Surrogate-model predictions

Task: estimate the estimated DFT-HSE06 result for substitutional Ti on the Si site paired with substitutional I on the C site in 4H-SiC [P6$_3$mc] (remark: shallow levels aren't counted).
Answer: acceptor ionization energy (−/0) 2.86 eV

Task: estimate the estimated DFT-HSE06 result for F on S's site next to Ga on W's site in 2H-WS2 [P63/mmc] (remark: shallow levels aren't counted).
Answer: acceptor ionization energy (−/0) 0.01 eV